Estimated by a model fitted to DFT

{"compound": "Pm-3m VIr3(100) on C2/m TaAs2(20-1)", "method": "ML-predicted r2SCAN+rVV10", "work of separation [J/m²]": 3.92}
{"compound": "film of Th(111) on CaCrO4(110)", "method": "ML-predicted r2SCAN+rVV10", "remark": "this method failed a lab check: work of separation", "work of separation [J/m²]": 3.04}